Approximate values from a learned model for real and hypothetical materials.

an ML model of a dielectric-dependent hybrid + SOC predicts that the YSc0.25Ga0.75O3/LaGa0.25Al0.75O3 interface, strained to YGa0.75Sc0.25O3 (001) (remark: this method failed a lab check) has a hole barrier from the first layer into the second of -0.16 eV.
an ML model of a dielectric-dependent hybrid + SOC gives the β-Ga1.75In0.25O3/β-In2O3 interface, strained to β-Al0.5Ga1.5O3 (001) (remark: this method failed a lab check) a hole barrier from the first layer into the second of -0.42 eV.
an ML model of a dielectric-dependent hybrid + SOC gives the LaScO3/SrSnO3 interface, strained to SrTiO3 (001) (remark: this method failed a lab check) a hole barrier from the first layer into the second of 0.83 eV.
an ML model of a dielectric-dependent hybrid + SOC predicts that the β-In0.5Al1.5O3/β-Ga2O3 interface, strained to β-AlIn0.5Ga0.5O3 (001) (remark: this method failed a lab check) has a hole barrier from the first layer into the second of -0.32 eV.
an ML model of a dielectric-dependent hybrid + SOC predicts that the Sr0.5Ba0.5TiS3/CaZrO3 interface, strained to YInO3 (001) (remark: this method failed a lab check) has a hole barrier from the first layer into the second of 0.68 eV.
an ML model of a dielectric-dependent hybrid + SOC predicts that the AgTaO3/La0.5Bi0.5In0.5Y0.5O3 interface, strained to KTaO3 (001) (remark: this method failed a lab check) has a hole barrier from the first layer into the second of -0.28 eV.
an ML model of a dielectric-dependent hybrid + SOC gives the BaGe0.5Ti0.5O3/Ba0.5Ca0.5Ti0.25Hf0.75O3 interface, strained to Sr0.5Pb0.5SnO3 (001) (remark: this method failed a lab check) a hole barrier from the first layer into the second of 0.46 eV.
an ML model of a dielectric-dependent hybrid + SOC predicts that β-Al0.5Ga1.5O3/β-AlInO3 on β-AlGaO3(010) (remark: this method failed a lab check) has a hole barrier from the first layer into the second of -0.05 eV.
an ML model of a dielectric-dependent hybrid + SOC gives the KSbO3/PbGe0.75Ti0.25O3 interface, strained to SrZr0.25Ti0.75O3 (001) (remark: this method failed a lab check) a hole barrier from the first layer into the second of -1.32 eV.
an ML model of a dielectric-dependent hybrid + SOC gives β-Al0.25In0.5Ga1.25O3/β-Al1.25In0.25Ga0.5O3 on β-Ga2O3(−201) (remark: this method failed a lab check) a hole barrier from the first layer into the second of 0.52 eV.
an ML model of a dielectric-dependent hybrid + SOC gives the β-Ga1.75In0.25O3/β-Ga1.25Al0.75O3 interface, strained to β-Al0.5Ga1.5O3 (−201) (remark: this method failed a lab check) a hole barrier from the first layer into the second of 0.29 eV.
an ML model of a dielectric-dependent hybrid + SOC gives the LaAlO3/Sr0.5Ba0.5TiO3 interface, strained to SrTiO3 (001) (remark: this method failed a lab check) a hole barrier from the first layer into the second of -0.24 eV.
an ML model of a dielectric-dependent hybrid + SOC gives the LaScO3/SrTi0.5Hf0.5O3 interface, strained to BaHf0.75Ge0.25O3 (001) (remark: this method failed a lab check) a hole barrier from the first layer into the second of 0.08 eV.
an ML model of a dielectric-dependent hybrid + SOC predicts that the Ba0.5Ca0.5Zr0.75Ge0.25O3/PbGe0.75Hf0.25O3 interface, strained to SrZr0.5Hf0.5O3 (001) (remark: this method failed a lab check) has a hole barrier from the first layer into the second of -1.16 eV.
an ML model of a dielectric-dependent hybrid + SOC gives the LaScO3/KTaO3 interface, strained to Ba0.5Pb0.5Hf0.25Sn0.75O3 (001) (remark: this method failed a lab check) a hole barrier from the first layer into the second of -0.13 eV.
an ML model of a dielectric-dependent hybrid + SOC gives KTaO3/YGa0.75Lu0.25O3 on Ba0.5Pb0.5TiO3(001) (remark: this method failed a lab check) a hole barrier from the first layer into the second of -0.15 eV.